{"formula": "Ba3FeSe12V5", "sg": "I-42m, tetragonal", "xc": "ML-DFT-r2SCAN", "average sound speed v_avg [km s⁻¹]": 2.21}